Properties predicted by machine learning for known or invented materials.

When amorphous B58Mg34Ni8 oxide is calculated with ML-r²SCAN+rVV10 (remark: a learned potential made the glass), the formation energy is -2.64 eV/atom. We ran ML-r²SCAN+rVV10 on amorphous Al48C18Si34 at 1.877 g/cm³ (remark: a learned potential made the glass) and found that its formation energy is 0.25 eV/atom. When amorphous Hf58Ta22Zr12Al8 oxide is calculated with ML-r²SCAN+rVV10 (remark: a learned potential made the glass), the formation energy is -3.53 eV/atom. We ran ML-r2SCAN on amorphous Zr73Na19C4Hf4 (remark: a learned potential made the glass) and found that its formation energy is 0.18 eV/atom. We ran ML-r2SCAN on amorphous W90B7Ta3 alloy (remark: a learned potential made the glass) and found that its formation energy is 0.34 eV/atom. We ran ML-r²SCAN+rVV10 on amorphous Y oxynitride with 15% N (remark: a learned potential made the glass) and found that its formation energy is -3.42 eV/atom. When a-Ti0.67Hf0.33O1.06N0.62 is calculated with ML-r²SCAN+rVV10 (remark: a learned potential made the glass), the formation energy is -2.73 eV/atom. When a-S48Se45Sn7 is calculated with ML-r²SCAN+rVV10 (remark: a learned potential made the glass), the formation energy is 0.04 eV/atom. When a-Si81Zr8C7H4 (mass density 2.348 g cm⁻³) is calculated with ML-r²SCAN+rVV10 (remark: a learned potential made the glass), the formation energy is 0.15 eV/atom. We ran ML-r²SCAN+rVV10 on a-Sn65Te25As10 (remark: a learned potential made the glass) and found that its formation energy is 0.02 eV/atom. When amorphous Hf52Al27Y21 oxynitride with 67% N is calculated with ML-r²SCAN+rVV10 (remark: a learned potential made the glass), the formation energy is -2.26 eV/atom. When a-SnO2-ZnO-SiO2-GeO2 (29 mol% ZnO, 26 mol% SiO2 and 8 mol% GeO2, balance SnO2) is calculated with ML-r²SCAN+rVV10 (remark: a learned potential made the glass), the formation energy is -2.03 eV/atom.